Machine-learning estimates, not calculations

| Formula | Functional | Remark | Ideal work of separation [J/m²] |
|---|---|---|---|
| P63/mmc C(0001) on P212121 GeF2(011) | ML-estimated r2SCAN+rVV10 | this method failed a lab check: work of separation | 0.2 |